Estimated by a model fitted to DFT

surrogate HSE06 predicts that interstitial hydrogen complexed with titanium on the hafnium site in o-hafnium dioxide (Pca2_1) (remark: shallow levels aren't counted) has an E(+/0) - E_VBM of 3.44 eV.
ML-HSE06 gives B on C's site next to interstitial Na in 4H-SiC (P63mc) (remark: shallow levels aren't counted) an E(+/0) - E_VBM of 0.21 eV.